Machine-learning estimates, not calculations

zinc-blende CdTe, interstitial W carrying total charge +2 / ML-HSE06 / rate-limiting migration barrier 1.11 eV
C (Fd-3m), Mg interstitial carrying total charge 0, diamond-cubic / ML-r2SCAN / rate-limiting migration barrier 1.87 eV